Crystal  Symmetry  System  Theory  Remark  Result
amorphous Co-P-La alloy (34 at.% P and 14 at.% La, balance Co)  -  -  ML-r2SCAN meta-GGA  a learned potential made the glass; the modulus is about 15% above a fully relaxed glass's  elastic modulus 118 GPa
Ba3(BO3)P  P63/mmc  K on Ba's site, in the growth that favours it most  ML-r²SCAN with HSE06 band edges  further charges may be stable  energy of defect formation with the Fermi level at the gap centre -0.17 eV
Ag3Ga2Sn  No. 63  -  ML-r2SCAN meta-GGA  -  resistivity ρ at 300 K 16.5 micro-ohm cm
Fd-3m ZnGa2O4(110) on C2/m Ga4GeO8(001)  -  -  ML-r²SCAN+rVV10 with HSE06 band edges  -  valence band offset ΔEv (positive if lower in Ga4GeO8) 0.12 eV
YZn(100) on a copper cadmium germanium selenide (103) substrate  -  -  ML-r²SCAN+rVV10 with HSE06 band edges  this method failed a lab check  n-type barrier height 0.06 eV
AgHgCdAlTe4  No. 82  -  ML-r²SCAN+rVV10  -  E_form -0.37 eV per atom
silver thioarsenate(010) slab  No. 31  -  ML-r2SCAN meta-GGA  -  ionization potential 5.72 eV
Sr6O5(O2)  No. 129  at 300 K  ML-r2SCAN meta-GGA  -  isotope-pure lattice thermal conductivity (LTC) 2.79 W/(m·K)
CdZn7Te8  No. 216  interstitial Te (Te_{i}) diffusion, path: the easiest  ML-HSE06 on a learned potential's paths  -  migration barrier Em 0.22 eV
amorphous Zn56Si30Mo8In6 oxide  -  -  ML-r²SCAN+rVV10  a learned potential made the glass  formation energy E_f -2.20 eV per atom
La2MoO6  P212121  Nb on Mo's site  ML-DD-RSH-CAM  further charges may be stable  (-1/0) level relative to the valence band maximum 1.99 eV
TiV2MoO10  No. 2  Vac_{Mo} migration, ion charge: 2, path: the easiest  ML-r²SCAN on a learned potential's paths  -  migration barrier Em 2.40 eV
Er3ReB3  No. 129  -  ML-r2SCAN meta-GGA  4f levels left out  predicted band gap 0.00 eV
PbSn0.25Ti0.75O3/KTa0.25Nb0.75O3 on NdScO3(001)  -  -  an ML model of a dielectric-dependent hybrid+SOC  this method failed a lab check  valence band offset ΔEv (positive if lower in KTa0.25Nb0.75O3) 0.75 eV
LuMnSn2  No. 55  Sn–Mn exchange defect, charge: 0  ML-r2SCAN meta-GGA  -  close anti-site pair energy 1.45 eV
La2Ti4O11  No. 15  -  ML-r²SCAN and HSE06  -  total (electronic + ionic) dielectric constant 29.0